Estimated by a model fitted to DFT

When the cubic Mg2Si(110)/orthorhombic Y3TaO7(100) interface is calculated with ML-estimated r2SCAN+rVV10, the work of separation W_sep is 1.47 J/m².
When the CsCl-type PrMg(110)/cubic LaN(100) interface is calculated with ML-estimated r2SCAN+rVV10 (remark: this method failed a lab check: work of separation), the work of separation W_sep is 1.17 J/m².
When the orthorhombic Nb2C(100)/monoclinic Co2Al9(011) interface is calculated with ML-estimated r2SCAN+rVV10, the work of separation W_sep is 4.06 J/m².
We ran ML-estimated r2SCAN+rVV10 on the L12 VRh3(110)/hcp Er(0001) interface and found that its work of separation W_sep is 4.52 J/m².